Estimated by a model fitted to DFT

Within ML-HSE06, the Na_Ga substitutional defect as a nearest neighbour of Fe on the Ga sublattice in zinc-blende GaAs [F-43m] (remark: shallow levels aren't counted) is found to have a 0/-1 level below the conduction band minimum of 1.16 eV. Within ML-HSE06, a complex of Zn on the Mo sublattice and an extra N atom between lattice sites at nearest-neighbour separation in molybdenite (MoS2) [P63/mmc] (remark: shallow levels aren't counted) is found to have a CBM-referenced depth of ε(-1/-2) of 0.53 eV. The V_O-K_i pair in α-Al2O3 was studied in surrogate HSE06 (remark: shallow levels aren't counted), where its charge transition level (+2/+1) below the conduction band minimum equals 4.92 eV. Within ML-estimated HSE06, S on Se's site next to interstitial O in cubic ZnSe (remark: shallow levels aren't counted) is found to have a +1/0 transition level relative to the CBM (downward) of 2.41 eV.